Values estimated by a neural network for known or invented materials (not first-principles results)

hexagonal Ca6MnRh2 (No. 189)
functional: ML-r2SCAN
ΔH_f: -0.2 eV atom⁻¹

triclinic Ca2ZnSiSeO4 (No. 2)
functional: ML-HSE06+D3
ΔH_f: -2.6 eV atom⁻¹

GeOs2AsS4 (P1)
functional: ML-r2SCAN
ΔH_f: -0.4 eV atom⁻¹

tetragonal SrRuPdAs2 (No. 119)
functional: ML-r2SCAN
ΔH_f: -0.7 eV atom⁻¹

monoclinic Co2TaS3 (No. 11)
functional: ML-r2SCAN+rVV10
ΔH_f: -0.7 eV atom⁻¹

Fe5Ir4H (P63/mmc)
functional: ML-r2SCAN+rVV10
ΔH_f: -0.1 eV atom⁻¹

monoclinic HfZr32Te31 (No. 8)
functional: ML-r2SCAN
ΔH_f: -1.0 eV atom⁻¹

rhombohedral U3Co7B2 (No. 146)
functional: ML-r2SCAN
ΔH_f: -0.2 eV atom⁻¹

tetragonal CsK2Ca2Cl7 (No. 139)
functional: ML-r2SCAN+rVV10
ΔH_f: -2.6 eV atom⁻¹

Bi(TeO3)I (P21/c)
functional: ML-r2SCAN+rVV10
ΔH_f: -1.1 eV atom⁻¹

orthorhombic MgCu (No. 62)
functional: ML-LDA
ΔH_f: -0.1 eV atom⁻¹

tetragonal Ti5InB2 (No. 140)
functional: ML-r2SCAN
ΔH_f: -0.5 eV atom⁻¹